Learned estimates of DFT results for possibly hypothetical materials (not first-principles results):

Crystal & Space group & System & Method & Remark & Result \\
\hline
Co3NiGe4 & Pm & - & ML-r²SCAN & - & modulus of rigidity (G) 85 GPa \\
LiCu3TiSe4 & P-43m & - & ML-r²SCAN & - & m_h 0.9 m₀ \\
erbium(III) phosphate & #141 & F replacing O (F_O), at the allowed chemical potentials that minimize its formation energy & ML-r²SCAN with HSE06 band edges & further charges may be stable & formation energy for E_F in the middle of the band gap 1.5 eV \\
Mg6CdO8 & #225 & - & ML-HSE & - & predicted band gap 1.2 eV \\
a-Ta2O5–SiO2–HfO2 (29 mol% Ta2O5, 55.5 mol% SiO2, 15.5 mol% HfO2) & - & - & ML-r²SCAN & a learned potential made the glass & static relative permittivity ε_r 10 \\
a-Si0.51Hf0.39B0.1O0.67N0.85 & - & - & ML-r²SCAN+rVV10 & a learned potential made the glass & formation energy -2.1 eV/atom \\
hexagonal magnesium(10-11)/α-Ge3N4(10-10) interface & - & - & ML-r²SCAN+rVV10 & this method failed a lab check & ideal work of separation 2.9 J/m^2 \\
YMgAlS4 & Imma & (010) surface & ML-r²SCAN & - & surface energy γ 0.6 J/m^2 \\
KScMo3O8 & #18 & Mo diffusion via vacancies, ion charge: 2, path: the easiest & ML-r²SCAN+U on a learned potential's paths & - & migration barrier 1.7 eV \\
K3Np2PuSe6 & #36 & - & ML-r²SCAN+rVV10 & - & predicted band gap 0.5 eV \\
Sr3Hg2In9 & #71 & (123) facet & an ML model of the study of adsorption in HSE06 (starting from r²SCAN's structures) & - & DFT-HSE06 adsorption energy of atomic carbon 4.1 eV \\
gallium orthovanadate & #82 & - & ML-r²SCAN & - & electronic dielectric permittivity ε_el (r2SCAN meta-GGA) 2.7 \\